{"compound": "Sr3BaZn", "space_group": "No. 12", "method": "ML-r2SCAN", "shear modulus [GPa]": 7.7}